Surrogate-model predictions for possibly hypothetical materials (not simulated directly):

an ML model of a learned potential predicts that a-(MgO)0.51(SiO2)0.43(TiO2)0.06 has a mass per unit volume of 2.71 g/cm3.
an ML model of a learned potential gives a-Ge38Sb8Te54 (at.%) a mass per unit volume of 5.61 g/cm3.
an ML model of a learned potential predicts that a-Ge27Si12Se61 (at.%) has a mass per unit volume of 3.97 g/cm3.
an ML model of a learned potential predicts that amorphous Zn oxynitride with 13% N has a mass per unit volume of 4.21 g/cm3.
an ML model of a learned potential predicts that amorphous As51Y49 oxide has a mass per unit volume of 4.53 g/cm3.
an ML model of a learned potential predicts that amorphous Ge22Sb53S25 has a mass per unit volume of 5.08 g/cm3.
an ML model of a learned potential gives amorphous Si48Al35La17 oxide a mass per unit volume of 3.19 g/cm3.
an ML model of a learned potential predicts that a-Mg0.51Si0.36Y0.13O0.773N0.435 has a mass per unit volume of 3.27 g/cm3.
an ML model of a learned potential gives a-Ga30Ge40Se21S9 (at.%) a mass per unit volume of 4.62 g/cm3.
an ML model of a learned potential gives a-(TiO2)0.667(Sc2O3)0.213(Ta2O5)0.12 a mass per unit volume of 4.90 g/cm3.
an ML model of a learned potential predicts that a-Si0.81Sr0.13Mg0.06O1.678N0.088 has a mass per unit volume of 2.62 g/cm3.
an ML model of a learned potential gives a-Si7As17S76 (at.%) a mass per unit volume of 2.29 g/cm3.